| compound | symmetry | case | functional | ionization energy [eV] |
|---|---|---|---|---|
| BaCoSbO$_{5}$ | Fdd2, orthorhombic | (101) face, from the bulk band edges | ML-HSE | 6.5 |
| LaAuS$_{2}$ | Pc, monoclinic | (112) face, from the bulk band edges | ML-r²SCAN+rVV10 | 5.3 |
| LaOI | P4/nmm | (001) surface, from the bulk band edges | ML-HSE | 7.1 |
| K2FeGeS4 | Pmn21 | (110) surface, from the bulk band edges | ML-r²SCAN | 3.5 |